Estimated by a model fitted to DFT

crystal, theory, remark, work of separation [J/m²]
film of MoP(0001) on TaB(010), estimated r2SCAN+rVV10, -, 6.13
film of CuSe2(001) on CsAgO(100), estimated r2SCAN+rVV10, this method failed a lab check: work of separation, 0.53
Ta(110)–NiGe(011) interface, estimated r2SCAN+rVV10, "this method has passed no lab check, and failed one on pairs that react", 3.68
film of Pt5Se4(001) on KPrTe2(10-14), estimated r2SCAN+rVV10, this method failed a lab check: work of separation, 0.82
Ca(001)–rutile-structured GeO2(100) interface, estimated r2SCAN+rVV10, this method failed a lab check: a work of adhesion's change between two substrates, 2.42
film of Sn(110) on HfS2(0001), estimated r2SCAN+rVV10, this method failed a lab check: work of separation, 0.39
film of PdSi(101) on ThNi2(0001), estimated r2SCAN+rVV10, -, 3.49
film of SrTa2O6(001) on ZnSe(110), estimated r2SCAN+rVV10, -, 0.5
Fm-3m NdSe(100) on F-43m ScAuSn(100), estimated r2SCAN+rVV10, this method failed a lab check: work of separation, 1.33
film of ZrB12(100) on SrO2(001), estimated r2SCAN+rVV10, this method failed a lab check: work of separation, 4.51
film of FeCo(110) on Pt5Se4(001), estimated r2SCAN+rVV10, -, 2.42
film of AuSn(10-11) on Ba3In2O6(001), estimated r2SCAN+rVV10, this method failed a lab check: work of separation, 0.96